# Output of a DFT surrogate for possibly hypothetical materials (not simulated directly)

ML-HSE06 predicts that TaTi3In2Fe2BiO16 (P2/c) has a birefringence δ of 0.086.

ML-r2SCAN predicts that CaO$_{8}$Si$_{3}$Sr (P$\bar{1}$, No. 2) has a birefringence δ of 0.020.

ML-r2SCAN and r2SCAN+rVV10 gives Ca$_{2}$S$_{2}$SiTe$_{2}$ (P2$_{1}$/m, No. 11) a birefringence δ of 0.198.

ML-r2SCAN predicts that Y11Ga20TiO48 (F222) has a birefringence δ of 0.032.

ML-r2SCAN and r2SCAN+rVV10 gives Sn$_{2}$P$_{2}$Se$_{6}$ (tin hexaselenohypodiphosphate) (Pc, No. 7) a birefringence δ of 0.152.

ML-HSE06 predicts that Fe$_{2}$O$_{7}$Te$_{2}$ (Cm, No. 8) has a birefringence δ of 0.224.

ML-r2SCANh, of the electrons alone, at long wavelengths gives ZrWO5 (Pnma) a birefringence δ of 0.050.

ML-HSE06 predicts that Na4Tm3LuO8 (C2/m) has a birefringence δ of 0.134.